Calculated results with some random noise added

Within approximate HSE06, the complex formed by boron-site carbon and nitrogen-site carbon in BN (F-43m) is found to have a binding energy (positive if they attract) (between neutral defects) of 6.41 eV.
Within approximate HSE06, the complex formed by silicon-site vanadium and a fluorine interstitial in 4H-CSi is found to have a binding energy (positive if they attract) (Fermi level at the valence band's top) of 0.97 eV.
S on O's site next to interstitial F in alpha-quartz SiO2 (P3221) was studied in approximate HSE06 (remark: S_O–F_i(+3) can rearrange into a lower defect; S_O–F_i(+3) may not be converged; the host may rearrange around S_O–F_i(+3); S_O(+2) may not be converged; the host may rearrange around S_O(+2); F_i(+1) can rearrange into a lower defect; F_i can rearrange into a lower defect), where its binding energy (positive if they attract) (S_O(+2) + F_i(+1) → S_O–F_i(+3)) equals 2.41 eV.
The complex formed by aluminum-site gallium and aluminum-site zirconium in alpha-Al2O3 (R-3c) was studied in approximate HSE06 (remark: some electrons of Ga_Al–Zr_Al(-2) may be the host's own; some electrons of Ga_Al(-2) may be the host's own), where its binding energy (positive if they attract) (Ga_Al(-2) + Zr_Al(0) → Ga_Al–Zr_Al(-2)) equals 1.5 eV.
Within approximate HSE06, Mg on Al's site next to Sc on Al's site in wurtzite AlN (P63mc) is found to have a binding energy (positive if they attract) (Mg_Al(0) + Sc_Al(0) → Mg_Al–Sc_Al(0)) of -0.26 eV.
The complex formed by zirconium-site hafnium and zirconium-site lanthanum in monoclinic O2Zr (P21/c) was studied in approximate HSE06, where its binding energy (positive if they attract) (Fermi level at mid-gap) equals -0.02 eV.
Within approximate HSE06, N on O's site next to N on O's site in wurtzite ZnO (P63mc) is found to have a binding energy (positive if they attract) (N_O(-1) + N_O(0) → N_O–N_O(-1)) of 0.52 eV.
The complex formed by zinc-site aluminum and gallium-site tin in GaInO4Zn (P2/m) (ordered mixed crystal) was studied in approximate HSE06, where its binding energy (positive if they attract) (Fermi level at the valence band's top) equals -0.72 eV.
Interstitial aluminum diffusion in ordered Si0.5Ge0.5 (F-43m) (ordered zinc-blende, q=+1) was studied in approximate r²SCAN (remark: At the highest saddle the closed shell isn't the lowest electronic state; If the spin changes on the way, to 2 unpaired electrons, the barrier in r2SCAN could be as low as 1.22 eV), where its migration barrier (in all three dimensions) equals 0.72 eV.
The complex formed by nitrogen-site oxygen and a nitrogen vacancy defect in wurtzite GaN (P63mc) was studied in approximate HSE06, where its transition level above valence band (+4/+2) equals 0 eV.
O migration by the vacancy mechanism in ZrN (Fm-3m) (rock-salt, on N's site, paired with a vacancy of N) was studied in approximate r²SCAN, where its migration barrier (in all three dimensions) equals 3.8 eV.
Within approximate HSE06, the complex formed by hafnium-site scandium and hafnium-site silicon in ferroelectric orthorhombic HfO2 (remark: the host may rearrange around Sc_Hf–Si_Hf(+2); the host may rearrange around Sc_Hf(+1)) is found to have a binding energy (positive if they attract) (Fermi level at the host's own trapped hole's level) of 0.07 eV.
Within approximate HSE06, the complex formed by platinum on a lattice site and tellurium on a lattice site in diamond cubic Si is found to have a binding energy (positive if they attract) (Fermi level at mid-gap) of 1.52 eV.
The complex formed by silicon-site aluminum and oxygen-site nitrogen in zircon-type HfO4Si was studied in approximate HSE06, where its binding energy (positive if they attract) (between neutral defects) equals 1.22 eV.
The complex formed by oxygen-site fluorine and the oxygen self-interstitial in monoclinic Ga2O3 was studied in approximate HSE06 (remark: the host may rearrange around F_O–O_i(+1); F_O–O_i(-1) has rearranged away from the named sites), where its transition level below conduction band (+1/-1) equals 2.37 eV.
Interstitial germanium diffusion in N4Si3 (P63/m) (β-phase, q=+2) was studied in approximate r²SCAN, where its migration barrier (along [0 0 1]) equals 0.46 eV.
The complex formed by fluorine-site oxygen and a fluorine vacancy defect in fluorite CaF2 was studied in approximate HSE06, where its binding energy (positive if they attract) (O_F(-1) + v_F(0) → O_F–v_F(-1)) equals -0.31 eV.
The complex formed by arsenic-site silicon and a gallium vacancy defect in cubic AsGa was studied in approximate HSE06 (remark: Si_As–v_Ga can rearrange into a lower defect), where its transition level above valence band (-2/-3) equals 0.9 eV.
Vacancy-mediated titanium diffusion on the indium sublattice in InP (F-43m) (zinc-blende, q=-2) was studied in approximate HSE06, where its migration barrier (in all three dimensions) equals 1.17 eV.
Within approximate HSE06, the complex formed by lanthanum-site strontium and lanthanum-site yttrium in hexagonal La2O3 is found to have a binding energy (positive if they attract) (between neutral defects) of 0.42 eV.
The complex formed by silicon-site aluminum and zirconium-site lanthanum in zircon (O4SiZr) was studied in approximate HSE06, where its binding energy (positive if they attract) (Al_Si(0) + La_Zr(-1) → Al_Si–La_Zr(-1)) equals -0.47 eV.
Within approximate HSE06, the complex formed by sulfur-site oxygen and sulfur-site oxygen in 2H-MoS2 is found to have a binding energy (positive if they attract) (O_S(0) + O_S(0) → O_S–O_S(0)) of 0.61 eV.
Interstitial chlorine diffusion in AlLaO3 (R-3c) (rhombohedral, q=-1) was studied in approximate HSE06 (remark: The lowest form's or the saddle's largest moves, in the smaller cell and then in HSE06, add up to over 0.8 Å, so HSE06's value is less sure), where its migration barrier (in all three dimensions) equals 0.76 eV.